ML estimates for possibly hypothetical materials (not simulated directly)

- junction between GaAs0.6875P0.3125 and In0.3125Al0.6875As (substrate: GaP(001)): ML-HSE06 + spin-orbit coupling (remark: this method failed a lab check) conduction band step from GaAs0.6875P0.3125 to In0.3125Al0.6875As -0.49 eV
- junction between Zn0.6875Cd0.3125S0.8125Te0.1875 and MgSe (substrate: GaAs(001)): ML-HSE06 + spin-orbit coupling (remark: this method failed a lab check) conduction band step from Zn0.6875Cd0.3125S0.8125Te0.1875 to MgSe 0.63 eV